# Values estimated by a neural network for known or invented materials

When an interstitial Na atom (Naᵢ) in LiGaZrSn₂Ta₂O₁₃ in P2₁, #4 is calculated with ML-r2SCAN, against HSE06's band edges, the deepest defect level measured from the nearest band edge is 0.6 eV. When Al on Zn's site in ZnSO3 in Pnma is calculated with ML-r2SCAN+rVV10, against HSE06's band edges, the deepest defect level measured from the nearest band edge is 1.7 eV. When interstitial Mg in LuPO4 in I41/a is calculated with ML-r2SCAN, against HSE06's band edges, the deepest defect level measured from the nearest band edge is 2.3 eV. When Pd incorporated on the Mg sublattice (PdMg) in MgCd₃Se₄ in P4̄3m, #215 is calculated with ML-r2SCAN, against HSE06's band edges, the deepest defect level measured from the nearest band edge is 0.8 eV. When an interstitial K atom (Kᵢ) in ZrTe₂O₈ in C2/c, #15 is calculated with ML-r2SCAN, against HSE06's band edges, the deepest defect level measured from the nearest band edge is 1.0 eV. When an interstitial In atom (Inᵢ) in Ge₃Si in P4̄m2, #115 is calculated with ML-r2SCAN, against HSE06's band edges, the deepest defect level measured from the nearest band edge is 0.25 eV. We ran ML-r2SCAN, against HSE06's band edges on Pt incorporated on the H sublattice (PtH) in YH₃ in Pnma, #62 and found that its deepest defect level measured from the nearest band edge is 0.35 eV. We ran ML-r2SCAN+rVV10, against HSE06's band edges on Al incorporated on the Mg sublattice (AlMg) in Mg₃CdSe₄ in P4̄3m, #215 and found that its deepest defect level measured from the nearest band edge is 0.35 eV. When C on N's site in GaN in P63mc is calculated with ML-r2SCAN, against HSE06's band edges, the deepest defect level measured from the nearest band edge is 0.9 eV. We ran ML-r2SCAN, against HSE06's band edges on an interstitial Sb atom (Sbᵢ) in Ba₃TaGa₇O₁₆ in Pmn2₁, #31 and found that its deepest defect level measured from the nearest band edge is 1.9 eV. When an interstitial Cl atom (Clᵢ) in SiS₂ in P3̄m1, #164 is calculated with ML-r2SCAN+rVV10, against HSE06's band edges, the deepest defect level measured from the nearest band edge is 0.8 eV. We ran ML-r2SCAN+rVV10, against HSE06's band edges on Ba incorporated on the In sublattice (BaIn) in MgIn₂GeAs₄ in I4̄2m, #121 and found that its deepest defect level measured from the nearest band edge is 0.26 eV.